Surrogate-model predictions (not first-principles results).

Calculations on InCo4As3 (P-6m2) with ML-r²SCAN yield an E_f of -0.10 eV per atom.